README: all listed values are machine-learned estimates of what the stated method would give and should not be cited as calculations or measurements. Some random noise has been added.

The table lists the ML-predicted HSE06 defect-pair binding energy for the nearest-neighbour pair of Ti on the Ge sublattice and one Hf atom in an interstitial position in germanium (remark: all defects neutral) as about 1.69 eV.
We consider SiGe, ordered as zinc blende (the real alloy is random) with the As-on-Ge substitution sitting right next to one Be atom in place of a host Ge atom, for which the ML-predicted HSE06 association energy (energy released on pairing, with all species neutral) is 1.0 eV.
The binding energy (neutral pair relative to its separate neutral parts, positive if bound) that ML-predicted HSE06 assigns to a pair of adjacent defects in SiGe, ordered as zinc blende (the real alloy is random) comprising an extra Hf atom between lattice sites and the Zr-on-Ge substitution is 1.62 eV.
For the neutral-pair binding energy for one vanadium atom in an interstitial position directly beside one Ta atom in place of a host Ge atom in germanium, the ML-predicted HSE06 value is 1.8 eV.
ML-predicted HSE06 total complex binding energy (summed formation energies of the neutral constituents minus that of the neutral cluster) for a vacant site bordered by one Se and two Ge in substitutional positions in silicon: about 3.70 eV.
We report the ML-predicted HSE06 pair binding energy for Bi substituting for Si in the first coordination shell of a single W interstitial in Si (remark: all defects neutral) as 0.0 eV.
In the case of a single B interstitial paired with the Au-on-Ge substitution at nearest-neighbour distance in germanium, the pairing energy (isolated neutral defects minus neutral pair, positive if bound) from ML-predicted HSE06 is 1.9 eV.
Entry for the Ta_i defect in the first coordination shell of F substituting for Ge in SiGe, ordered as zinc blende (the real alloy is random): ML-predicted HSE06 binding energy (separated minus paired, all defects neutral) = 2.7 eV.
System: one Li atom in an interstitial position adjacent to the Au_i defect in silicon; functional: ML-predicted HSE06; binding energy (energy released when two neutral defects form a neutral pair): about 0.5 eV.
With the ML-predicted HSE06 functional, the interstitial trapping energy for an interstitial Ni atom held at the N2V cluster in germanium (remark: all defects neutral) works out to about 2.56 eV.
